| Crystal | Symmetry | Method | Result |
|---|---|---|---|
| GdMgNi<sub>3</sub>B(10-10) surface | P6/mmm | an ML model of the study of adsorption in HSE06+D4 (starting from r2SCAN's structures) | ΔE<sub>ads</sub> of O (HSE06-D4) -2.40 eV |
| Li<sub>7</sub>BiSe<sub>2</sub> | Ibam | ML-r2SCAN and r2SCAN+rVV10 | electronic contribution to the dielectric constant 5.85 |
| Sr<sub>2</sub>Pd<sub>4</sub>Si<sub>3</sub>As | P-4m2 | ML-DFT (r2SCAN) | modulus of rigidity 36.6 GPa |
| TaRhO<sub>4</sub>(11-1) surface | P-1 | ML-r2SCAN+U | ionisation energy 6.02 eV |